KMnAs₂O₇ (P1̄), at T = 300 K by ML-r2SCAN => lattice thermal conductivity κ_pure of isotopically pure material 1.70 W/(m·K)
MgAl2S4 (Fd-3m) by ML-r2SCAN => isotopically pure average lattice thermal conductivity at 300 K (r2SCAN, BTE) 10.9 W/(m·K)
Mg₂Al₂SnGeSe₃O₆ (P1̄), at T = 300 K by ML-r2SCAN+rVV10 => lattice thermal conductivity κ_pure of isotopically pure material 6.3 W/(m·K)
MgBe₂Te₃ (Imm2), temperature: 300 by ML-r2SCAN => isotopically pure average lattice thermal conductivity at 300 K (r2SCAN, BTE) 22.4 W/(m·K)
B₆MoO₁₂ (R3̄) by ML-r2SCAN => isotopically pure average lattice thermal conductivity at 300 K (r2SCAN, BTE) 2.04 W/(m·K)
Mg₂MoO₅ (Pbcn), at T = 300 K by ML-r2SCAN => lattice thermal conductivity κ_pure of isotopically pure material 3.16 W/(m·K)
Dy₂Hg₂TeO₈ (P2), at T = 300 K by ML-r2SCAN+rVV10 => lattice thermal conductivity κ_pure of isotopically pure material 2.90 W/(m·K)
SNAS (Sr₃Al₃NbSi₂O₁₄), at T = 300 K by ML-r2SCAN => lattice thermal conductivity κ_pure of isotopically pure material 2.75 W/(m·K)
Na₂Li₃FeO₄ (Pnnm), at T = 300 K by ML-r2SCAN+U => lattice thermal conductivity κ_pure of isotopically pure material 2.84 W/(m·K)
In₃GaSi₃N₈ (R3) by ML-r2SCAN => isotopically pure average lattice thermal conductivity at 300 K (r2SCAN, BTE) 29.3 W/(m·K)
SrMn₂P₂ (Pnma), temperature: 300 by ML-r2SCAN+rVV10 => isotopically pure average lattice thermal conductivity at 300 K (r2SCAN, BTE) 4.4 W/(m·K)
CaYAgTe₃ (P2₁/m) by ML-r2SCAN+rVV10 => isotopically pure average lattice thermal conductivity at 300 K (r2SCAN, BTE) 1.20 W/(m·K)